{"formula": "Ca3ScRhO6", "sg": "#167", "xc": "ML-r²SCAN", "zero point energy [meV/atom]": 61}
{"formula": "PbSbAsO6", "sg": "P312", "xc": "ML-r²SCAN", "zero point energy [meV/atom]": 71}
{"formula": "CrTaO4", "sg": "#65", "xc": "ML-r2SCAN+U", "zero point energy [meV/atom]": 74}
{"formula": "ScTaO4", "sg": "#13", "xc": "ML-r²SCAN", "zero point energy [meV/atom]": 71}